Estimates, from a fitted model

For each compound: ML-estimated band gap [eV]; ML-estimated enthalpy of formation from the elements [eV/at.]; ML-estimated Debye characteristic temperature [K]; ML-estimated room-temperature thermal conductivity [W/(m K)]; ML-estimated highest phonon frequency [cm⁻¹]
GaSb0.1As0.9: 1.1 -0.38 333 13.8 270
K2Ga2.85B0.15AgSe6: 2.1 -0.88 189 0.60 425
BaPrNiS3: 1.3 -1.86 274 1.03 319
Rb2P2WI12: 1.4 -0.48 95.3 0.52 292
Pb0.4Sn0.6Se: 0.20 -0.45 190 1.02 65.8
copper zinc iodide (Cu0.97Zn0.03I) (F-43m, cubic): 3.0 -0.35 168 1.46 152
magnesium chromium molybdenum oxide (Mg0.92Cr0.4Mo1.6O4): 1.6 -2.30 492 7.2 683
Cu1.6Hg1.25Sn0.98Se2O2: 0.79 -0.64 195 1.13 503
Sr3N1.94Sn0.06: 1.0 -0.72 294 1.99 454
LaSc0.8In0.2O3: 5.2 -3.69 492 2.98 682
calcium aluminum iridium oxide (Ca3Al6Ir2O16): 1.6 -2.86 546 4.68 851
strontium terbium zinc oxide (SrTb2ZnO5) (Pnma, orthorhombic): 4.5 -3.26 408 1.99 660
Mg(DySe2)2: 2.5 -1.92 217 2.29 248
O0.8Se1.2W: 1.4 -1.10 238 17.2 598
copper thallium bismuth selenide (Cu0.304Tl0.016Bi2Se3): 0.68 -0.32 160 0.66 182
Cd3Te2I2: 2.4 -0.58 124 0.61 174
K3Eu3Fe2Sn3S14: 1.4 -1.24 216 0.99 387
K3V2AsS11: 1.7 -0.84 219 1.11 537
Cs2MgGe3O8: 5.3 -2.21 326 1.79 927
S6Al: 2.4 -0.47 222 2.29 594
strontium holmium oxide (SrHoO3): 4.7 -3.36 384 3.08 642
silver mercury tin sulfide (Ag2HgSnS4) (I-42m, tetragonal): 1.3 -0.30 183 0.79 346
Y2Nb2Ni3Ge2O15: 2.9 -2.51 494 2.14 863
calcium iron oxide (Ca3Fe2O6): 2.2 -2.61 474 4.66 673